These calculated values have been blurred a little, so none is exact.

The approximate r²SCAN number for the upper-bound migration barrier for 3D percolation of vacancy-assisted diffusion of substitutional tungsten on titanium sites in hcp titanium is about 0.6 eV.
System: a film of GaW on a-HfSiO₄ (remark: a learned potential made the glass; doubtful); functional: approximate r2SCAN with HSE06 band edges; Schottky barrier to the valence band: about 4.19 eV.
The conduction band offset ΔEc (positive if lower in Ba₀.₅Pb₀.₅HfO₃) that approximate dielectric-dependent hybrid + SOC assigns to the Pb₀.₅Ba₀.₅HfO₃/YLu₀.₅In₀.₅O₃ heterojunction grown on PbSnO₃(001) (remark: this method failed a lab check: barrier for electrons) is 1.6 eV.
Evaluating the association energy (Hf_La× + N_O′ -> (Hf_La-N_O)′, isolated defects minus complex) for a hafnium-for-lanthanum substitution paired with a nitrogen-for-oxygen substitution in hexagonal lanthanum oxide (remark: a level of Hf_La–N_O(-1) may be missing; a level of Hf_La(0) may be missing) with approximate HSE gives about 0.42 eV.
Next is a carbon-for-silicon substitution paired with a hydrogen interstitial defect in zinc-blende Si₀.₅Ge₀.₅ (F-43m, an ordered alloy) (remark: C_Si–H_i can rearrange into a lower defect; C_Si(0) can rearrange into a lower defect), where approximate HSE puts the association energy (neutral defects, isolated defects minus complex) at 1.5 eV.
[approximate HSE06 + SOC] The conduction band offset ΔEc (positive if lower in In₀.₀₆₂₅Al₀.₉₃₇₅P) for In0.0625Al0.9375P/AlAs0.1875P0.8125 on GaP(001) is about 0.0 eV.
With approximate r2SCAN (VASP, relaxed), the ΔΦBn for As for Si in plane 4 (site 1, with 4 Si as neighbours) at a contact of amorphous Ti0.33Si0.67 on Si, sample 4 is about -0.88 eV.
For Se for Ge in plane 1 (site 3, with 1 Ti, 2 Ge and 1 Si as neighbours) at a contact of amorphous Ti0.33(Si,Ge)0.67 on Si0.5Ge0.5, sample 2, the approximate HSE06 (VASP, unrelaxed) ΔΦBn is about -0.8 eV.
Modelling vacancy-assisted diffusion of substitutional gallium on aluminum sites in θ-alumina (3- charge state) with approximate r²SCAN, one finds that the Em along [0 1 0] is 2.50 eV.
Note on interstitial Cu at the Si₀.₅Ge₀.₅/Ge(001) interface (1.55×10¹⁴ per cm²) (remark: another sort of site lies lower; the alloy is an ordered stand-in): ΔE_seg (bulk Ge → interface) with approximate HSE is -0.3 eV.
For the In₀.₆₈₇₅Ga₀.₃₁₂₅As₀.₃₇₅P₀.₆₂₅/indium phosphide heterojunction grown on InP(001), we find the approximate HSE06 + SOC conduction band offset ΔEc (positive if lower in In₀.₆₈₇₅Ga₀.₃₁₂₅As₀.₃₇₅P₀.₆₂₅) to be about 0.22 eV.
Approximate HSE predicts the association energy (Fermi level at the host's own trapped electron's level, isolated defects minus complex) for a niobium-for-titanium substitution paired with a vacancy on the titanium sublattice in rutile titanium dioxide (P4₂/mnm) (remark: sensitive to the host's soft mode) to be about 0.50 eV.
What does approximate r²SCAN give for the upper-bound migration barrier for 3D percolation of migration of the chlorine interstitial in zircon-type hafnium silicate (1+ charge state) (remark: The lowest form's or the saddle's largest moves, in the smaller cell and then in HSE06, add up to over 0.8 Å, so HSE06's value is less sure)? about 0.8 eV.
Property: (+/−) CTL above the VBM; system: a beryllium-for-aluminum substitution paired with a beryllium-for-aluminum substitution in w-aluminum nitride (remark: the host may rearrange around Be_Al–Be_Al(+1)); approximate HSE value: about 1.1 eV.
At the approximate HSE level, the association energy (Fermi level in the middle of the gap, isolated defects minus complex) for a substitutional indium dopant paired with a substitutional nitrogen dopant in diamond-cubic germanium (Fd-3m) is about 1.45 eV.
